All values below are estimates from a machine-learned model of what the named method would give, not calculations or measurements. Some random noise has been added.

At the ML-estimated r2SCAN level, the bulk-to-interface segregation energy for interstitial Cr at the Si(001) face beneath a layer of Y5Sn3 (remark: an idealized interface) is -2.4 eV.
In the case of an extra B atom between lattice sites and the Re_Si substitutional defect side by side in SiGe, ordered as zinc blende (the real alloy is random) (remark: all defects neutral), the binding energy from ML-estimated HSE06 is 2.75 eV.
The bulk-to-interface transfer energy (dopant energy at the best interface site minus that in the semiconductor) obtained with ML-estimated r2SCAN for an interstitial Ag atom at the interface of HfZn2 on Si(110) (remark: an idealized interface) is -2.74 eV.
System: the nearest-neighbour pair of the B interstitial and N at a site normally held by O in zircon, ZrSiO4; functional: ML-estimated HSE06; pairing energy (isolated neutral defects minus neutral pair, positive if bound): about 5.9 eV.
We report the ML-estimated HSE06 binding energy (drop in energy from two distant neutral defects to one neutral pair) for GeO2 (P3121) with an extra Co atom between lattice sites sitting right next to the Br_O substitutional defect as about -0.10 eV.
Here the relaxed separation work for the RuAl(110)/NiGe(011) (MnP structure) junction incorporating 4.9e14 atoms/cm² of B (remark: not checked against measurements) is given by ML-estimated r2SCAN as 2.6 J/m².
System: Pt(001)/PtCoO2(11-20) (delafossite structure) with 5.8 atoms/nm² of Cl between film and substrate (remark: this method has passed no lab check, and failed one on pairs that react); functional: ML-estimated r2SCAN+rVV10; interfacial work of separation (both surfaces relaxed, impurity retained by the one that binds it more strongly): about 1.2 J/m².
We report the ML-estimated HSE06 neutral binding energy (referenced to the two isolated neutral defects, positive if pairing is favoured) for the Pd_i defect as a nearest neighbour of a single Hf interstitial in SiGe (F-43m) as 1.0 eV.
ML-estimated HSE06 puts the defect-pair binding energy (all species neutral, positive for attraction) for one C atom in an interstitial position in the first coordination shell of interstitial O in SiGe at 0.70 eV.
